Estimated by a model fitted to DFT

Al2O3 (space group R-3c), Cr migration by the interstitial mechanism, corundum, charge 0 by surrogate DFT-r2SCAN -> migration barrier 2.92 eV